Values estimated by a neural network for possibly hypothetical materials.

Crystal & Theory & Remark & Work of separation [J/m²] \\
\hline
Fm-3m GeTe(100) on F-43m TiNiSn(100) & ML-r2SCAN+rVV10 & this method failed a lab check & 2.0 \\
monoclinic neodymium metaborate (10$\bar{1}$) on a cubic mercuric fluoride (100) substrate & ML-r2SCAN+rVV10 & this method failed a lab check & 1.1 \\
orthorhombic KAs(010) on a monoclinic gallium oxide (100) substrate & ML-r2SCAN+rVV10 & this method failed a lab check & 0.5 \\
C2/m CoGe(100) on Fm-3m Cu(110) & ML-r2SCAN+rVV10 & this method failed a lab check & 3.1 \\